Provenance: each value below was estimated by a machine-learned model emulating the named method, and none was calculated or measured. Some random noise has been added.

For Ge on Si's site next to interstitial W in diamond cubic Si (Fd-3m), we find the ML-predicted HSE complex binding energy (positive means attraction) for neutral defects to be about 0.11 eV.
Our ML-predicted r2SCAN+rVV10 estimate of the relaxed work of separation (cost per unit area of detaching the film, with the impurity on the more favourable face) for a film of Au (111) on KCl (001) (rock salt type) with Ti at a dose of 2.6e14 cm^-2 at the interface (remark: this method failed a lab check: a work of adhesion's change between two substrates) is 0.6 J/m².
According to ML-predicted r²SCAN, the work of separation for the Pd (001)/HfO2 (210) (polar orthorhombic hafnia structure) boundary decorated with 11.4 atoms of O per square nanometre (remark: not checked against measurements) equals 0.66 J/m².
Modelling the complex formed when an extra Co atom between lattice sites joins a cluster of four B substituted next to a vacancy in elemental silicon-I with ML-predicted HSE, one finds that the neutral-interstitial binding energy is 1.9 eV.
As for Cu (001) deposited over 8.2 atoms/nm² of Cl on SnO2 (110) (rutile type) (remark: not checked against measurements), the relaxed adhesion energy (work per area to split the interface, minimized over which surface keeps the impurity) with ML-predicted r²SCAN comes out at about 0.2 J/m².
Q: What is the ML-predicted r2SCAN+rVV10 work of separation (relaxed, with the impurity staying on whichever surface gives the lower energy) for Na (110) on N-terminated TaN (11-21) (ε-TaN structure) with C at an areal density of 12.4 nm^-2 where the two meet (remark: this method has passed no lab check, and failed one on pairs that react)? A: 1.0 J/m².
Within the ML-predicted HSE approximation, the E_bind for neutral defects (> 0 is attractive) for a Na interstitial next to a substitutional Ag impurity in diamond cubic Si (Fd-3m) takes the value about 1.24 eV.
Going by ML-predicted r²SCAN, the impurity-modified work of separation for Ag (001) on SiO2 (0001) (quartz structure) with 1.2e15 C atoms per square centimetre trapped beneath the film (remark: not checked against measurements) should be about 0.1 J/m².
Estimated pair binding energy (neutral defects, positive if bound) for the complex formed by a manganese substitutional on germanium and a gold substitutional on germanium in zinc-blende Si0.5Ge0.5 (F-43m, chemically ordered alloy) (ML-predicted HSE): 0.6 eV.
The ML-predicted r²SCAN value of the work of separation (relaxed separated slabs minus the joined interface, per unit area, with the impurity on its preferred side) for MoSi-terminated Mo3Si (001) (A15 type) coated with Cu (111), with an amount of Ti equivalent to 0.65 ML at the boundary (remark: not checked against measurements) is 3.0 J/m².
Applied to In occupying one Si site at the interface of Ti3Pd5 on Si (110) (remark: an idealized interface), ML-predicted r²SCAN gives the segregation energy (dopant energy at the best interface site minus that inside the semiconductor) as about -1.5 eV.
For the relaxed work of separation of an interface holding a sheet density of 7.4e14 H atoms per cm² between TiN (001) and LiTaO3 (11-20) (lithium niobate type) (remark: not checked against measurements), ML-predicted r²SCAN yields 0.7 J/m².
For Sb (0001) on Re-terminated ReB2 (0001) (rhenium diboride type) with F at a coverage of 1.14 ML where the two meet (remark: not checked against measurements), ML-predicted r²SCAN gives the interfacial work of separation as about 0.7 J/m².
When interstitial H next to interstitial Mn in rutile GeO2 (P42/mnm) is treated with ML-predicted HSE, the binding energy (positive if they attract) (between neutral defects) is about 0.7 eV.
